# Estimates from a network trained on simulations for known or invented materials (not calculations)

amorphous La2O3-HfO2-Ta2O5 (36.1 mol% HfO2 and 9.8 mol% Ta2O5, balance La2O3); ML-DFT-r2SCAN (remark: a learned potential made the glass); static relative permittivity εr: 23.9